Estimates, from a fitted model

For each compound: ML-estimated thermal conductivity [W/m·K]; ML-estimated Debye θ [K]; ML-estimated mean atomic volume [Å³]; ML-estimated enthalpy of formation [eV/atom]; ML-estimated shear modulus [gigapascals]
ZnAgAs: 1.57 230 18.6 -0.13 29.1
CeMnO3: 3.44 430 12.1 -3.0 65
BaCdB4Sb2S11: 0.85 230 22 -0.72 14.9
LiY0.37Lu0.63F4: 4.07 380 11.7 -4.0 36.2
AgP3: 2.52 320 19.8 -0.07 33.0
Ru12Ge7Tb2: 8.9 350 15.3 -0.41 84
Ni2CrSi: 14.3 370 11.5 -0.37 63
TlInO3: 7.6 330 13.4 -1.4 53